# Machine-learning estimates for materials that may not exist (not calculations)

According to ML-r²SCAN, amorphous Fe76B10P14 alloy (at.%) (remark: a learned potential made the glass) has a density of 7.1 g/cm³. At the ML-r2SCAN+rVV10 level, a-MgO–Al2O3–SiO2 (62.9 mol% MgO, 25.8 mol% Al2O3, 11.3 mol% SiO2) (remark: a learned potential made the glass) shows a density of 3.0 g/cm³. According to ML-r2SCAN+rVV10, a-In2O3–HfO2–TiO2 (60 mol% In2O3, 32 mol% HfO2, 8 mol% TiO2) (remark: a learned potential made the glass) has a density of 7.3 g/cm³. According to ML-r2SCAN+rVV10, amorphous Hf62N38 oxide (remark: a learned potential made the glass) has a density of 7.4 g/cm³. According to ML-r2SCAN+rVV10, a-Ta2O5–ZrO2–La2O3 (36.3 mol% Ta2O5, 51.9 mol% ZrO2, 11.9 mol% La2O3) (remark: a learned potential made the glass) has a density of 6.9 g/cm³. According to ML-r²SCAN, amorphous Co64Hf24B12 alloy (at.%) (remark: a learned potential made the glass) has a density of 10.9 g/cm³. According to ML-r2SCAN+rVV10, a-SiO2–Bi2O3–ZrO2 (69.1 mol% SiO2, 21.2 mol% Bi2O3, 9.7 mol% ZrO2) (remark: a learned potential made the glass) has a density of 5.0 g/cm³. According to ML-r2SCAN+rVV10, a-Ge22As22Te56 (at.%) (remark: a learned potential made the glass) has a density of 5.3 g/cm³.